Approximate values from a learned model for possibly hypothetical materials (not first-principles results).

* Ca2Pd3CoSn4 (P-4m2): ML-r2SCAN meta-GGA wavelength at the reflectance minimum 448 nm
* Ti₂Ta₂NbN₅ (R3m): ML-r2SCAN meta-GGA wavelength at the reflectance minimum 437 nm
* SrPd4Ga8Hg (P4mm): ML-r2SCAN meta-GGA wavelength at the reflectance minimum 535 nm
* Pd₃Pt₂Cu₆ (R-3m): ML-r2SCAN meta-GGA wavelength at the reflectance minimum 493 nm
* PbW₄O₁₂ (Im-3m): ML-r2SCAN meta-GGA wavelength at the reflectance minimum 545 nm
* La₂InGa₄Ge₃ (P-4m2): ML-r2SCAN meta-GGA wavelength at the reflectance minimum 471 nm
* TiV2Fe15 (P4/mmm): ML-r2SCAN meta-GGA wavelength at the reflectance minimum 444 nm
* GaLaNi4 (F-43m): ML-r2SCAN meta-GGA wavelength at the reflectance minimum 476 nm
* MnRuNiAl (I4/mmm): ML-r2SCAN meta-GGA wavelength at the reflectance minimum 445 nm
* La₃Ga₂Ir (C2/m): ML-r2SCAN meta-GGA wavelength at the reflectance minimum 486 nm
* Y₂Tl (P6₃/mmc): ML-r2SCAN meta-GGA wavelength at the reflectance minimum 461 nm
* Si₅GaZn₆ (Cmmm): ML-r2SCAN meta-GGA wavelength at the reflectance minimum 585 nm
* SrIr₃Al₅ (Cmcm): ML-r2SCAN meta-GGA wavelength at the reflectance minimum 423 nm
* Zn2PdAl (P63/mmc): ML-r2SCAN meta-GGA wavelength at the reflectance minimum 635 nm
* CuPd2Sn4 (R-3m): ML-r2SCAN meta-GGA wavelength at the reflectance minimum 651 nm
* Mg5Tc5Pd5S3O2 (P4mm): ML-r2SCAN meta-GGA wavelength at the reflectance minimum 511 nm
* Ba₃AuIn₃Ge₂ (P-62m): ML-r2SCAN meta-GGA wavelength at the reflectance minimum 496 nm
* Pr₂Tc₂N₃ (C2/m): ML-r2SCAN meta-GGA wavelength at the reflectance minimum 528 nm
* Ba₃Zn₂Al₄ (C2/m): ML-r2SCAN meta-GGA wavelength at the reflectance minimum 524 nm
* Cu₅Rh (P4/mmm): ML-r2SCAN meta-GGA wavelength at the reflectance minimum 485 nm
* La₂RhAu₃Si₄ (P-4m2): ML-r2SCAN meta-GGA wavelength at the reflectance minimum 651 nm
* La₄P₃ (R-3m): ML-r2SCAN+rVV10 wavelength at the reflectance minimum 670 nm
* Ca₂CoAgN (P4/mmm): ML-r2SCAN meta-GGA wavelength at the reflectance minimum 598 nm
* Y₃In₂Ga₂ (C2/m): ML-r2SCAN meta-GGA wavelength at the reflectance minimum 497 nm
* MgAg₆Tl₂ (P4/mmm): ML-r2SCAN meta-GGA wavelength at the reflectance minimum 497 nm
* LaCuAl (C2/m): ML-r2SCAN meta-GGA wavelength at the reflectance minimum 594 nm
* La4YP5 (I4/m): ML-r2SCAN+rVV10 wavelength at the reflectance minimum 531 nm
* LaNiGeSi₂ (P-6m2): ML-r2SCAN meta-GGA wavelength at the reflectance minimum 503 nm
* LaMo₂Ga₂C (P4/mmm): ML-r2SCAN meta-GGA wavelength at the reflectance minimum 482 nm
* ScNbSnGe (P-6m2): ML-r2SCAN meta-GGA wavelength at the reflectance minimum 520 nm
* Sc3OsO (Cmcm): ML-r2SCAN meta-GGA wavelength at the reflectance minimum 501 nm
* Mg5Si5Ni2Ag5Pd3 (P42/nnm): ML-r2SCAN meta-GGA wavelength at the reflectance minimum 517 nm